Al4Bi2Sr6O15 (space group P2/c, monoclinic)
functional: ML-DFT-r2SCAN
ε_s: 15.4

SnS (space group Pnma, orthorhombic)
functional: ML-r2SCAN and r2SCAN+rVV10
ε_s: 27.7

ZnSb2O6 (space group Pbcn, orthorhombic)
functional: ML-r2SCANh
ε_s: 11.9

InZnAl5Se10 (space group P1, triclinic)
functional: ML-DFT-r2SCAN
ε_s: 8.7

Ca2Ba3Si2N6 (space group P1, triclinic)
functional: ML-DFT-r2SCAN
ε_s: 17.6

RaSr2P2 (space group P-3m1)
functional: ML-r2SCAN and r2SCAN+rVV10
ε_s: 14.3

CuSe2O5 (space group P21/c, monoclinic)
functional: ML-DFT-r2SCAN
ε_s: 7.5

Sc2FeVO6 (space group R3)
functional: ML-r2SCAN+U and HSE06
ε_s: 20.8

MnF4 (space group I41md)
functional: ML-r2SCAN+U and HSE06
ε_s: 5.36

Sc3TmO6 (space group Ia-3, cubic)
functional: ML-r2SCANh
ε_s: 15.4

Al2Zn2Sb2SeS (space group I-42d)
functional: ML-r2SCAN and r2SCAN+rVV10
ε_s: 11.2

ZrCaO3 (space group I4/mcm, tetragonal)
functional: ML-PBE0
ε_s: 58.6

IrCa3Ba8O14 (space group Fm-3m, cubic)
functional: ML-DFT-r2SCAN
ε_s: 23.3

Al2HgS4 (space group I-42m, tetragonal)
functional: ML-DFT-r2SCAN
ε_s: 9.6

TlAuS (space group Cmce)
functional: ML-HSE06+D3
ε_s: 19.4

SnBeAsP (space group Cc, monoclinic)
functional: ML-DFT-r2SCAN
ε_s: 12.4

NpLa2Cs3Se6 (space group C2/m, monoclinic)
functional: ML-r2SCAN and r2SCAN+rVV10
ε_s: 12.0

C8H8Br2CoBi2S2 (space group C2/c, monoclinic)
functional: ML-r2SCAN+rVV10 and HSE06
ε_s: 7.3

RuAc2O5 (space group I4/m, tetragonal)
functional: ML-DFT-r2SCAN
ε_s: 20.7

Al72O71N24Se (space group Cm, monoclinic)
functional: ML-DFT-r2SCAN
ε_s: 8.6

Y2O6S (space group C2/c, monoclinic)
functional: ML-DFT-r2SCAN
ε_s: 13.0

InCuB4Se8 (space group P-42m, tetragonal)
functional: ML-DFT-r2SCAN
ε_s: 9.7

TiBaCs2Se5 (space group P21, monoclinic)
functional: ML-r2SCAN and r2SCAN+rVV10
ε_s: 10.3

NaCa2YO4 (space group I-42m)
functional: ML-DFT-r2SCAN
ε_s: 13.5